Estimates for ideal, clean interfaces

crystal & functional & remark & ideal work of separation [J/m2] \\
\hline
R-3m HgIn(11-20) on F-43m InSb(100) & ML-r2SCAN+rVV10 & this method failed a lab check: work of separation & 0.9 \\
Hf3Al3C5(0001)/TiTe2(0001) junction & ML-r2SCAN+rVV10 & - & 1.6 \\
Pnma TiB(001) on I222 Ag2BaSnS4(001) & ML-r2SCAN+rVV10 & this method failed a lab check: work of separation & 2.6 \\
CsCuO(010)/CaMg2Bi2(10-11) junction & ML-r2SCAN+rVV10 & - & 0.5 \\
P63/mmc NbSe2(0001) on P21/c Sr2B2O5(100) & ML-r2SCAN+rVV10 & this method failed a lab check: work of separation & 0.4 \\
Ca(111) coating on LaGaO3(120) & ML-r2SCAN+rVV10 & this method failed a lab check: a work of adhesion's change between two substrates & 2.1 \\
MgAu(110)/TiAl(101) junction & ML-r2SCAN+rVV10 & - & 2.4 \\
IrO2(101)/tetragonal GeO2(110) junction & ML-r2SCAN+rVV10 & this method failed a lab check: work of separation & 1.2 \\